Estimated by a model fitted to DFT

crystal & space group & system & method & remark & result \\
\hline
beta-trisilicon tetranitride & P6$_3$/m, no. 176 & Hf$_{\mathrm{Si}}$-Sn$_{\mathrm{Si}}$ & ML-estimated HSE06 hybrid DFT & shallow levels aren't counted & transition level above valence band (0/-2) 3.99 eV \\
m-hafnium(IV) oxide & - & Fe$_{\mathrm{Hf}}$-Ti$_{\mathrm{Hf}}$ & ML-estimated HSE06 hybrid DFT & - & binding energy (positive if they attract) (Fe_Hf(-1) + Ti_Hf(0) → Fe_Hf–Ti_Hf(-1)) 0.08 eV \\
bulk 2H-tungsten(IV) sulfide & - & interstitial Mo (Mo$_{\mathrm{i}}$) diffusion, triply positive & ML-predicted r2SCAN meta-GGA & - & migration barrier 1.55 eV \\
diamond cubic Si & Fd-3m & P on Si's site next to interstitial C & estimated HSE06 hybrid DFT & - & binding energy (positive if they attract) (P_Si(+1) + C_i(-1) + e⁻ → P_Si–C_i(-1)) 1.11 eV \\
TiO2 & I41/amd & Fe migration by the interstitial mechanism, anatase, charge +1 & ML-r2SCAN meta-GGA & - & migration barrier 0.7 eV \\
α-gallium mononitride & - & Mg$_{\mathrm{Ga}}$-Cl$_{\mathrm{i}}$ & ML-predicted HSE06 hybrid DFT & - & binding energy (positive if they attract) (Mg_Ga(-1) + Cl_i(-1) → Mg_Ga–Cl_i(-2)) 0.17 eV \\
β-Ga2O3 & C2/m & Cd on Ga's site next to Sb on Ga's site & estimated HSE06 hybrid DFT & shallow levels aren't counted & transition level above valence band (+2/+1) 0.28 eV \\
α-aluminum(III) oxide & - & Ge$_{\mathrm{Al}}$-Ta$_{\mathrm{Al}}$ & ML-predicted HSE06 hybrid DFT & shallow levels aren't counted & transition level below conduction band (-1/-2) 0.84 eV \\
quartz (silicon(IV) oxide) & P3$_2$21, no. 154 & Ca$_{\mathrm{Si}}$-v$_{\mathrm{O}}$ & ML-predicted HSE06 hybrid DFT & - & binding energy (positive if they attract) (between neutral defects) 5.56 eV \\
4H-SiC & P63mc & Sc on Si's site next to interstitial Be & ML-HSE06 hybrid DFT & shallow levels aren't counted & transition level below conduction band (+1/-1) 0.44 eV \\
germanium-I & - & Ca$_{\mathrm{Ge}}$-Pt$_{\mathrm{Ge}}$ & surrogate HSE06 hybrid DFT & - & binding energy (positive if they attract) (Fermi level at mid-gap) 0.93 eV \\
zinc-blende indium monophosphide & F$\bar{4}$3m, no. 216 & Al$_{\mathrm{In}}$-B$_{\mathrm{In}}$ & ML-HSE06 hybrid DFT & - & binding energy (positive if they attract) (Al_In(0) + B_In(0) → Al_In–B_In(0)) -0.11 eV \\
zinc-blende boron nitride & - & interstitial Ge (Ge$_{\mathrm{i}}$) diffusion, net charge 0 & ML-estimated HSE06 hybrid DFT & - & migration barrier 2.12 eV \\
tetragonal HfSiO$_4$ (hafnium(IV) silicate) & I4$_1$/amd, no. 141 & Ti$_{\mathrm{Hf}}$-Fe$_{\mathrm{i}}$ & ML-estimated HSE06 hybrid DFT & shallow levels aren't counted & transition level above valence band (+1/0) 3.3 eV \\
wurtzite AlN & P63mc & Sn on Al's site next to Zn on Al's site & estimated HSE06 hybrid DFT & - & binding energy (positive if they attract) (Fermi level at mid-gap) 0.59 eV \\
monoclinic ZrO2 & P21/c & As on O's site next to interstitial Ni & ML-predicted HSE06 hybrid DFT & - & binding energy (positive if they attract) (Fermi level at the conduction band's bottom) 0.49 eV \\
zinc-blende gallium monoarsenide & F$\bar{4}$3m, no. 216 & C$_{\mathrm{As}}$-Mn$_{\mathrm{i}}$ & ML-HSE06 hybrid DFT & shallow levels aren't counted & transition level above valence band (0/-1) 1.25 eV \\
diamond (carbon) & - & Cl$_{\mathrm{C}}$-P$_{\mathrm{C}}$ & estimated HSE06 hybrid DFT & - & binding energy (positive if they attract) (Cl_C(-2) + P_C(0) → Cl_C–P_C(-2)) 3.8 eV \\
rhombohedral perovskite lanthanum aluminium oxide & - & Cu$_{\mathrm{La}}$-Nb$_{\mathrm{La}}$ & estimated HSE06 hybrid DFT & - & binding energy (positive if they attract) (Cu_La(-2) + Nb_La(0) → Cu_La–Nb_La(-2)) 0.34 eV \\
monoclinic HfZrO$_4$ (hafnium zirconate) & Pc, no. 7 & Ga$_{\mathrm{Hf}}$-La$_{\mathrm{Hf}}$, chemically ordered alloy & ML-HSE06 hybrid DFT & - & binding energy (positive if they attract) (Fermi level at the host's own trapped hole's level) 1.01 eV \\
monoclinic InGaZnO$_4$ (indium gallium zinc oxide) & P2/m, no. 10 & Ca$_{\mathrm{Zn}}$-Zn$_{\mathrm{Ga}}$, chemically ordered alloy & surrogate HSE06 hybrid DFT & - & binding energy (positive if they attract) (Ca_Zn(0) + Zn_Ga(0) → Ca_Zn–Zn_Ga(0)) 0.09 eV \\
CuAu-I ordered As$_2$GaIn & P$\bar{4}$m2, no. 115 & Be$_{\mathrm{Ga}}$-Na$_{\mathrm{In}}$, chemically ordered alloy & surrogate HSE06 hybrid DFT & - & binding energy (positive if they attract) (between neutral defects) 0.27 eV \\
tetragonal SrTiO3 & I4/mcm & Ag on Ti's site next to interstitial F & ML-predicted HSE06 hybrid DFT & - & binding energy (positive if they attract) (Ag_Ti(-1) + F_i(-1) → Ag_Ti–F_i(-2)) 0.66 eV \\
cubic Sc2O3 & Ia-3 & Ge on Sc's site next to N on O's site & ML-estimated HSE06 hybrid DFT & shallow levels aren't counted & transition level above valence band (0/-2) 4.48 eV \\
Si2N2O & Cmc21 & Mg on Si's site next to Mg on Si's site & ML-estimated HSE06 hybrid DFT & - & binding energy (positive if they attract) (between neutral defects) 2.17 eV \\
hexagonal lanthanum sesquioxide & - & Se–vacancy pair moving on the O sublattice, net charge 0 & ML-estimated HSE06 hybrid DFT & - & migration barrier 3.05 eV \\
rutile SnO2 & P42/mnm & Zn on Sn's site next to interstitial Ni & ML-estimated HSE06 hybrid DFT & shallow levels aren't counted & transition level above valence band (+2/+1) 0.24 eV \\
cubic CaF$_2$ (calcium difluoride) & Fm$\bar{3}$m, no. 225 & Ga$_{\mathrm{Ca}}$-Ti$_{\mathrm{Ca}}$ & ML-estimated HSE06 hybrid DFT & shallow levels aren't counted & transition level below conduction band (+2/+1) 3.61 eV \\